1. In$_{4}$CdAs$_{4}$S in Cm: ML-r²SCAN+rVV10 estimated energy gap 0.23 eV
2. Sr2Ca2Pd3 in C2/m: ML-DFT (r2SCAN) estimated energy gap 0.00 eV
3. CaTb4Nd2Hg2O11 in Cmc21: ML-DFT (r2SCAN) (remark: 4f levels left out) estimated energy gap 2.37 eV
4. Mg$_{7}$TeBr$_{12}$ in R$\bar{3}$: ML-r²SCAN+rVV10 estimated energy gap 4.03 eV
5. CuPd$_{4}$Cr in P4/mmm: ML-DFT (r2SCAN) estimated energy gap 0.00 eV
6. LaIn$_{2}$Na$_{3}$O$_{6}$ in C2/m: ML-DFT (r2SCAN) estimated energy gap 3.01 eV
7. NpMoO$_{6}$H$_{2}$ in P$\bar{1}$: ML-DFT (r2SCAN) estimated energy gap 0.24 eV
8. MnAu$_{4}$Cu$_{5}$ in I$\bar{4}$2m: ML-DFT (r2SCAN) estimated energy gap 0.00 eV